Predictions of a model fitted to DFT for possibly hypothetical materials (not calculations).

Calculations on platinum (111) bonded to β-YF3-structured yttrium fluoride (111) with ML-r2SCAN+rVV10 with HSE06 band edges yield an electron barrier of 5.3 eV.

Calculations on amorphous SiBOxNy (Si:B = 75:25, O:N = 67:33) with ML-r2SCAN+rVV10 (remark: a learned potential made the glass) yield a density of 2.4 g/cm³.

With ML-r2SCAN+rVV10, we obtain for amorphous As51Ga14Te10Se25 (remark: a learned potential made the glass) a Young's modulus of 27 GPa.

Calculations on rhombohedral Hf2Mo2N (R-3m) with ML-r2SCAN, quasi-harmonic to first order yield a mean linear thermal expansion at 300 K by r2SCAN of 6 10⁻⁶/K.

Calculations on monoclinic LiOF2 (C2/c) with ML-r2SCAN+rVV10 (remark: without LO-TO splitting) yield a highest zone-center phonon of 1455 cm⁻¹.

With an ML model of a dielectric-dependent hybrid + SOC, we obtain for the β-Al1.25In0.25Ga0.5O3/β-AlIn0.25Ga0.75O3 heterojunction, coherently strained to (001)-oriented β-Al0.25Ga1.75O3 (remark: this method failed a lab check) a hole barrier from the first layer into the second of -0.1 eV.

Calculations on a calcium-on-tellurium antisite (Ca_Te) in orthorhombic CaTe2 (Pnnm) (in the growth that favours it most) with ML-r2SCAN with HSE06 band edges (remark: further charges may be stable) yield a formation energy with Fermi level in mid gap of 2.5 eV.

Calculations on lithium incorporated on the calcium sublattice (Li_Ca) in monoclinic Ca3Al2P4 (C2/c) (in the growth that favours it most) with ML-r2SCAN with HSE06 band edges (remark: further charges may be stable) yield a formation energy with Fermi level in mid gap of 0.3 eV.

With ML-r2SCAN+rVV10, we obtain for zinc (0001) bonded to Ti-terminated 211 MAX-structured Ti2AlN (0001) (remark: this method failed a lab check) a work of separation of 3.5 J/m².

With ML-r2SCAN+rVV10, we obtain for tetragonal HfSiS (001)/trigonal silica (10-10), coincidence cell 4 (remark: this method failed a lab check) a work of separation of 1.2 J/m².

With ML-r2SCAN+rVV10, we obtain for amorphous AlHfGeOxNy (Al:Hf:Ge = 45:45:10, O:N = 49:51) (remark: a learned potential made the glass) a density of 6.9 g/cm³.

Calculations on the Sr0.5Ca0.5SnO3/K0.5Ag0.5Nb0.25Sb0.75O3 heterojunction, coherently strained to (001)-oriented GdScO3 with an ML model of a dielectric-dependent hybrid + SOC (remark: this method failed a lab check) yield a hole barrier from the first layer into the second of -0.8 eV.